{"formula": "ScHfMnSi₂", "sg": "C2/m", "xc": "ML-DFT-r2SCAN", "plasma energy ħω_p [eV]": 1.55}
{"formula": "Ba3CuGa4", "sg": "Pmmn", "xc": "ML-DFT-r2SCAN", "plasma energy ħω_p [eV]": 2.30}
{"formula": "Pt2CuAu", "sg": "C2/m", "xc": "ML-DFT-r2SCAN", "plasma energy ħω_p [eV]": 6.43}
{"formula": "Y₄TaV₂Si₄C₃", "sg": "C2/c", "xc": "ML-DFT-r2SCAN", "plasma energy ħω_p [eV]": 2.00}
{"formula": "PtCu", "sg": "R3̄m", "xc": "ML-DFT-r2SCAN", "plasma energy ħω_p (r2SCAN) [eV]": 7.12}
{"formula": "HfAgGa2", "sg": "P4/mmm", "xc": "ML-DFT-r2SCAN", "plasma energy ħω_p [eV]": 5.37}
{"formula": "Gd₂Ta₂₁Bi₃Pt₂", "sg": "I4/mmm", "xc": "ML-DFT-r2SCAN", "plasma energy ħω_p [eV]": 3.12}
{"formula": "Ta₈Mn₅Fe₄Sn₁₅", "sg": "P3̄1m", "xc": "ML-DFT-r2SCAN", "plasma energy ħω_p [eV]": 2.08}
{"formula": "Al4AsS8", "sg": "F-43m", "xc": "ML-r²SCAN, from the Fermi surface", "mean plasma energy ħω_p [eV]": 1.85}
{"formula": "Hf7Al2V4Ni3Pd16", "sg": "P4/mmm", "xc": "ML-DFT-r2SCAN", "plasma energy ħω_p [eV]": 2.44}
{"formula": "Sc2AgIn", "sg": "P4/mmm", "xc": "ML-DFT-r2SCAN", "plasma energy ħω_p [eV]": 3.89}
{"formula": "Bi5Zr2O12", "sg": "C2/m", "xc": "ML-DFT-r2SCAN", "plasma energy ħω_p [eV]": 0.89}